# Learned estimates of DFT results for known or invented materials (not calculations)

Sr3HfO5 [P2/c, No. 13], hafnium on the strontium site (HfSr) | ML-HSE06 (remark: further charges may be stable) | (+/0) charge transition level above the VBM 5.01 eV
amorphous Al2O3-B2O3-SiO2 (molar ratio 50.9:21.6:27.6) | ML-r2SCAN with HSE06's shift (remark: a learned potential made the glass; this method failed a lab check) | estimated optical band gap Eg from the Tauc plot 6.35 eV
Mg3In2Te6 [C2] | ML-r2SCAN | high-frequency dielectric constant ε∞ (r2SCAN) 6.40
Hf5Ga3 on Si(001), with segregated Hf | ML-r2SCAN with HSE06 band edges (remark: this method failed a lab check) | ΦBn 0.26 eV
amorphous Ti0.82Ca0.18O0.73N0.73 | ML-r2SCAN+rVV10 (remark: a learned potential made the glass) | elastic modulus 140 GPa
magnesium ferrite (MgFe2O4) [R32, No. 155] | ML-r2SCAN+U and HSE06 | static dielectric constant κ 14.2
potassium hexafluoronickelate (K2NiF6) [Fm-3m, No. 225] | ML-r2SCAN+U | me* 3.5 mₑ
Bi16HfZr7O40 [Cm] | ML-r2SCAN | effective mass of holes 2.85 mₑ
amorphous Hf0.91Sr0.09O1.77N0.09 | ML-r2SCAN with HSE06's shift (remark: a learned potential made the glass; this method failed a lab check) | estimated optical band gap Eg from the Tauc plot 4.70 eV
monoclinic Sr2B2O5 (001)/rhombohedral NaLuS2 (10-14) interface | ML-r2SCAN+rVV10 (remark: this method failed a lab check) | ideal work of separation 0.87 J m⁻²
K3Li2AlGe2S8(0 0 1) slab [P1, No. 1] | ML-r2SCAN+rVV10 | specific surface energy 0.33 J m⁻²
amorphous S75In19Ge6 | ML-r2SCAN+rVV10 (remark: a learned potential made the glass) | elastic modulus 22.8 GPa